Estimates, from a fitted model

ML-estimated band gap [electron volts]
Dy<sub>3.88</sub>Sc<sub>0.12</sub>Te<sub>3</sub>S<sub>4</sub> = 1.3
Rb0.05Cs1.95TeBr6 = 2.2
MnTeO<sub>4</sub> = 2.5
CaGe<sub>2</sub>PtO<sub>6</sub> = 2.7
Hg<sub>3</sub>CrN<sub>4</sub> = 0.9
Na<sub>2</sub>Sn<sub>2</sub>Hg<sub>2.25</sub>Be<sub>0.75</sub>S<sub>8</sub> = 2.5
TbAg9Te6 = 0.48
S<sub>1.77</sub>WO<sub>0.23</sub> = 2.0